amorphous Fe76B17P7 alloy / ML-r²SCAN (remark: a learned potential made the glass) / density 7.18 g/cm³
RhAs2 (P21/c), C on As's site / ML-DD-RSH-CAM (remark: further charges may be stable) / transition level above valence band (0/-1) 0.01 eV
Rb2KAlCl6(111) (Fm-3m) / ML-r²SCAN / ionization potential 5.58 eV
ordered K0.5Na0.5AgTe (C2/m), sodium vacancy (V(Na)) diffusion, ion charge: 1, path: the easiest / ML-HSE06 on a learned potential's paths / migration barrier 0.60 eV
GaLa2Fe (Cmcm), (111) surface / ML-r²SCAN / work function 2.81 eV
Ni2RuIrAl4 (R-3m) / ML-r²SCAN / resistivity at 300 K 9.8 μΩ cm
FeNi/ZnO(0001) interface / ML-r²SCAN / interface energy 2.46 J/m²
In0.375Al0.125Ga0.5As0.375Sb0.625/InGaSb (In content 12.5%) heterojunction grown on InP(001) / ML-HSE06 + SOC (remark: this method failed a lab check) / electron barrier from the first layer into the second 0.24 eV
Ba2Zn4CuGe3 (P-4m2) / ML-r²SCAN / bulk modulus 60 GPa
Sb(0001) on BeO(10−10) (wurtzite structure) / ML-r2SCAN+rVV10 (remark: this method failed a lab check) / work of separation 0.25 J/m²
CaMnZrN3 (P2_1/m) / ML-r²SCAN / shear modulus 83 GPa
Na4P2S6 (C2/m) / ML-r2SCAN+rVV10 / estimated band gap 3.21 eV